Estimated by a model fitted to DFT

| Formula | Symmetry | Case | Functional | Result |
|---|---|---|---|---|
| diamond | - | substitutional I on the C site and an extra Ni atom between lattice sites on neighbouring sites | surrogate HSE06 | fixed-charge binding energy (q = -2) 2.11 eV |
| hexagonal La2O3 | P-3m1 | Hf-on-La substitution and a single K atom replacing La side by side | ML-HSE06 | binding energy associated with Hf_La(+1) + K_La(0) → Hf_La–K_La(+1) 0.65 eV |